Machine-learning estimates, not calculations

crystal	space group	system	functional	binding energy (positive if they attract) (P_O(-1) + W_Hf(+1) → P_O–W_Hf(0)) [eV]
polar orthorhombic hafnium(IV) oxide	Pca2_1	P–W defect pair (P(O)–W(Hf))	ML-predicted DFT-HSE06	1.33